cubic LaAgCs<sub>2</sub>I<sub>6</sub> in No. 225 was studied in ML-HSE06 hybrid DFT, where its estimated energy band gap equals 3.80 eV.